* 4H-SiC/a-Mg₂Tm₂O₇ interface: ML-r²SCAN with hybrid band edges (remark: a learned potential made the glass; this method failed a lab check; 4f levels left out) band offset CBM(insulator) − CBM(semiconductor) 0.4 eV
* 4H-SiC/a-Sn₀.₅Zr₀.₅O₁.₃₇In₀.₅₉ interface: ML-r²SCAN with hybrid band edges (remark: a learned potential made the glass; this method failed a lab check) band offset CBM(insulator) − CBM(semiconductor) -1.1 eV